Machine-learning estimates, not calculations

Formula & Method & Remark & Work per unit area to separate the interface into two free surfaces [J/m²] \\
\hline
Im-3m W(110) on Fm-3m PtSn2(110) & ML-estimated r2SCAN+rVV10 & - & 3.42 \\
hexagonal V$_{2}$GaC(0001) on rhombohedral CdCl$_{2}$(0001) & ML-estimated r2SCAN+rVV10 & this method failed a lab check: work of separation & 1.51 \\
Pm-3m TmMg(110) on P63/mmc WB2(10-12) & ML-estimated r2SCAN+rVV10 & - & 3.4 \\
tetragonal Ti$_{3}$Ge(110) on cubic ScAl$_{3}$(111) & ML-estimated r2SCAN+rVV10 & - & 2.79 \\
hexagonal YbSi$_{2}$(10$\bar{1}$1) on cubic AlAs(110) & ML-estimated r2SCAN+rVV10 & this method failed a lab check: work of separation & 1.29 \\
cubic CuCl(100) on tetragonal K$_{2}$HgO$_{2}$(001) & ML-estimated r2SCAN+rVV10 & - & 0.53 \\
cubic LaMg(110) on cubic CoAl$_{2}$O$_{4}$(111) & ML-estimated r2SCAN+rVV10 & this method failed a lab check: work of separation & 2.26 \\
P63/mmc Tm(0001) on I-42d CuInS2(101) & ML-estimated r2SCAN+rVV10 & this method failed a lab check: work of separation & 2.94 \\
tetragonal TiSb$_{2}$(101) on orthorhombic NiGe(001) & ML-estimated r2SCAN+rVV10 & - & 1.83 \\
cubic HfW$_{2}$(111) on hexagonal MoTe$_{2}$(0001) & ML-estimated r2SCAN+rVV10 & this method failed a lab check: work of separation & 1.82 \\
trigonal La$_{2}$O$_{3}$(0001) on rhombohedral RbHoS$_{2}$(11$\bar{2}$0) & ML-estimated r2SCAN+rVV10 & - & 0.8 \\
Pm-3m TmAu(111) on Pm-3m HoRh(111) & ML-estimated r2SCAN+rVV10 & - & 3.51 \\
Pm-3m YMg(110) on Pnma HfSi(001) & ML-estimated r2SCAN+rVV10 & - & 2.38 \\
hexagonal NbAu$_{2}$(11$\bar{2}$0) on InSe(0001) [P$\bar{6}$m2] & ML-estimated r2SCAN+rVV10 & this method failed a lab check: work of separation & 0.91 \\
hexagonal AuSn(0001) on hexagonal ZnS(10$\bar{1}$0) & ML-estimated r2SCAN+rVV10 & this method failed a lab check: work of separation & 0.96 \\
tetragonal CuGaS$_{2}$(101) on rhombohedral LiRhO$_{2}$(0001) & ML-estimated r2SCAN+rVV10 & - & 0.43 \\
orthorhombic CsS(010) on trigonal Ba$_{5}$Ta$_{4}$O$_{15}$(0001) & ML-estimated r2SCAN+rVV10 & - & 0.34 \\
cubic AlP(110) on orthorhombic PtO$_{2}$(100) & ML-estimated r2SCAN+rVV10 & - & 2.81 \\
cubic Ba$_{3}$SnO(110) on cubic SrPd$_{2}$(110) & ML-estimated r2SCAN+rVV10 & - & 1.53 \\
cubic Rh(100) on hexagonal NbN(10$\bar{1}$0) & ML-estimated r2SCAN+rVV10 & - & 3.23 \\
P-3m1 SrZn2P2(0001) on R-3m RbHoS2(0001) & ML-estimated r2SCAN+rVV10 & - & 0.24 \\
Fm-3m NbC(100) on Cmcm Nb2B3(010) & ML-estimated r2SCAN+rVV10 & - & 5.4 \\
tetragonal Mo$_{2}$N(001) on orthorhombic SrBi$_{2}$Ta$_{2}$O$_{9}$(100) & ML-estimated r2SCAN+rVV10 & this method failed a lab check: work of separation & 2.09 \\
hexagonal Ti$_{2}$AlN(0001) on tetragonal Ta$_{2}$Si(211) & ML-estimated r2SCAN+rVV10 & - & 4.97 \\
tetragonal NbBO$_{4}$(100) on tetragonal Sr$_{2}$TiO$_{4}$(110) & ML-estimated r2SCAN+rVV10 & - & 1.84 \\
cubic ThN(100) on orthorhombic Sr$_{3}$GeO(010) & ML-estimated r2SCAN+rVV10 & this method failed a lab check: work of separation & 1.2 \\
cubic TiIr$_{3}$(100) on tetragonal YSi$_{2}$(103) & ML-estimated r2SCAN+rVV10 & - & 5.58 \\
hexagonal Tc(10$\bar{1}$0) on trigonal Ta$_{2}$N(10$\bar{1}$0) & ML-estimated r2SCAN+rVV10 & - & 4.53 \\
hexagonal Ti$_{5}$Si$_{3}$(10$\bar{1}$0) on tetragonal CuGaS$_{2}$(110) & ML-estimated r2SCAN+rVV10 & this method failed a lab check: work of separation & 2.8 \\
cubic TiW(110) [bcc (110)] on hexagonal CoSn(0001) & ML-estimated r2SCAN+rVV10 & - & 5.05 \\
cubic Ag(111) on tetragonal Ba$_{2}$PbO$_{4}$(110) & ML-estimated r2SCAN+rVV10 & this method failed a lab check: work of separation & 0.99 \\
orthorhombic MgB$_{4}$(100) on orthorhombic GeSe(100) & ML-estimated r2SCAN+rVV10 & - & 0.56 \\